Provenance: each value below was estimated by a machine-learned model emulating the named method, and none was calculated or measured. Some random noise has been added.

The dopant segregation energy (best interface site relative to the semiconductor interior, negative if the interface is preferred) obtained with ML-predicted DFT (r2SCAN) for the aluminum interstitial at the plane of contact between TiCu₂Al (relaxed from COD 1541231) and Si(110) (remark: an idealized interface) is about -2.6 eV.
Result for a Bi substitutional paired with the Cr interstitial in α-Ge, ML-predicted hybrid DFT (HSE06) level, association energy (neutral defects, positive if bound): 0.2 eV.
Here the binding energy (positive if they attract) (between neutral defects) for interstitial Pt next to interstitial Zr in 2H-MoS2 (P63/mmc) is given by ML-predicted hybrid DFT (HSE06) as about 0.3 eV.
As for the Cr_i-H_i associate in zinc blende SiGe (alloy in an ordered configuration), the binding energy (positive if they attract) (between neutral defects) with ML-predicted hybrid DFT (HSE06) comes out at 1.4 eV.
For the segregation energy (final minus initial energy as the dopant leaves the semiconductor interior for the best interface site) of Rh on Ge(001) with interstitial hydrogen at the interface (remark: an idealized interface), ML-predicted DFT (r2SCAN) yields -1.1 eV.
For reference, the ML-predicted DFT (r2SCAN) segregation energy (negative when the best interface site is more stable than a site inside the semiconductor) for an extra chromium atom between lattice sites at the buried interface of ErBi-covered Si(110) (remark: an idealized interface) is -1.47 eV.
Here the relaxed separation work (lower of the values for leaving the impurity on the film or on the substrate) for a film of Ta(110) on Al₂O₃(11-20) (corundum structure) with an amount of carbon equivalent to 0.90 ML at the interface (remark: not checked against measurements) is given by ML-predicted DFT (r2SCAN) as 1.2 J/m^2.
The ML-predicted DFT (r2SCAN) functional places the bulk-to-interface transfer energy (dopant energy at the best interface site minus that in the semiconductor) for indium occupying one Si site at the interface that SiGe(001) forms with FeB₄ (remark: an idealized interface) at -1.51 eV.
The ML-predicted hybrid DFT (HSE06) number for the binding energy for neutral defects (energy cost of separating the pair) of Br on O's site next to Nb on Al's site in α-Al2O3 (R-3c) is -0.6 eV.
In the case of a pair made of the Li interstitial and the Co interstitial ($\mathrm{Li_{i}}$–$\mathrm{Co_{i}}$) in sinoite (disilicon dinitride oxide), the E$_{bind}$ (neutral pair from neutral constituents, isolated defects minus complex) from ML-predicted hybrid DFT (HSE06) is 1.4 eV.
Modelling the P–F complex (PO–FO) in quartz-type germanium dioxide with ML-predicted hybrid DFT (HSE06), one finds that the association energy (neutral defects, positive if bound) is about 2.9 eV.
In ML-predicted hybrid DFT (HSE06), the binding energy (> 0 is attractive) for neutral pair from neutral constituents associated with the (Auᵢ–Mo_Al) defect complex in theta-aluminium oxide is 0.4 eV.
We report the ML-predicted DFT (r2SCAN) interfacial segregation energy (energy at the preferred interface site, taking the semiconductor interior as zero) for the Ga_Si substitutional defect at the interface of Sn (white tin) on Si(110) (remark: an idealized interface) as about -0.6 eV.
ML-predicted hybrid DFT (HSE06) puts the full dissociation energy (cost of separating the cluster into a vacancy and individual dopants, all neutral) for a cluster of three As and one Se substituted next to a vacancy in Si-I at about 8.14 eV.
